| Formula | Theory | Remark | Dens. [g/cm^3] |
|---|---|---|---|
| Y0.71Zr0.17Ta0.12O1.705 glass | ML-r²SCAN+rVV10 | a learned potential made the glass | 5.7 |
| amorphous Fe65Co27B8 | ML-r2SCAN | a learned potential made the glass | 7.8 |
| Ag18As31Se51 glass | ML-r²SCAN+rVV10 | a learned potential made the glass | 5.4 |
| Ge15Sb39Te46 glass | ML-r²SCAN+rVV10 | a learned potential made the glass | 5.8 |
| Se47Te44Zr9 glass | ML-r²SCAN+rVV10 | a learned potential made the glass | 5.1 |
| amorphous Ge40Hf39Al21 oxynitride with 7% N | ML-r²SCAN+rVV10 | a learned potential made the glass | 6.3 |
| glassy B15Fe29Ni56 | ML-r2SCAN | a learned potential made the glass | 8.2 |
| B54W46 glass | ML-r2SCAN | a learned potential made the glass | 13.9 |